Throughout this document, values are a machine-learned model's estimates of what the named functional would produce, not calculations or measurements. Some random noise has been added.

The estimated r2SCAN data give the film-substrate work of separation (including relaxation, with the impurity remaining on the surface where it is more stable) for the Hf(0001)/Mo-ended A15-type Mo3Si(110) stack with 3.0 O atoms per square nanometre between the layers (remark: not checked against measurements) as about 3.42 J/m².
If estimated r2SCAN is used for TiN(001) bonded to anti-CdI2-type Ta2C(01-11) with P impurities at 4.8e14 cm⁻² in between (remark: not checked against measurements), the resulting work of separation (relaxed separated slabs minus the joined interface, per unit area, with the impurity on its preferred side) is 0.4 J/m2.
System: the defect in Si made by adding one S atom in an interstitial position to the GeV complex (remark: all defects neutral); functional: estimated HSE06; interstitial trapping energy: 5.17 eV.
Based on estimated r2SCAN, the interface segregation energy (lowest-energy interface site minus semiconductor bulk site) for an interface between Pt3Si and SiGe(110) containing one Pt atom in an interstitial position (remark: an idealized interface) is estimated at -2.7 eV.
Question: For a pair of adjacent defects in Si (Fd-3m) comprising the Fe_i defect and Se substituting for Si, what is the neutral-pair binding energy (positive when the pair is more stable than its separate neutral parts) in estimated HSE06? Answer: 0.7 eV.
Q: What is the estimated r2SCAN minimum segregation energy (interface minus semiconductor interior, at the most favourable site) for Sb substituting for Si where YGa2 (relaxed from COD 1523117) meets Si(111) (remark: an idealized interface)? A: -0.51 eV.
For reference, the estimated r2SCAN interfacial segregation energy for H at an interstitial site at the junction of Cd (hcp) and Si(111) (remark: an idealized interface) is -0.7 eV.
For Ba on the Zr sublattice and Co at a site normally held by Zr on neighbouring sites in ZrO2 (P21/c), estimated HSE06 gives the binding energy (cost of moving the two defects far apart, all species neutral) as 0.42 eV.
The estimated r2SCAN segregation energy (energy change on moving the dopant from inside the semiconductor to its most stable interface site) for the Zr interstitial at the interface that Si(001) forms with Hf (remark: an idealized interface) is -1.0 eV.
The pair dissociation energy (energy needed to split the neutral pair into isolated neutral defects) for zinc-blende ZnS with Al at an interstitial site sitting right next to one H atom in place of a host S atom, according to estimated HSE06, is 3.13 eV.
We consider the nearest-neighbour configuration of substitutional Ta on the Ge site and a single W interstitial in rutile GeO2, for which the estimated HSE06 defect-pair binding energy (all species neutral, positive for attraction) is about 0.21 eV.
For one Al atom in place of a host Si atom immediately neighbouring the Fe interstitial in SiGe, ordered as zinc blende (the real alloy is random), the estimated HSE06 binding energy (energy released when two neutral defects form a neutral pair) is 1.3 eV.
In this work, the trapping energy (energy released when the neutral cluster binds one more neutral interstitial) for the defect in germanium made by adding an extra Zn atom between lattice sites to a single S3V defect at the estimated HSE06 level is about 2.9 eV.
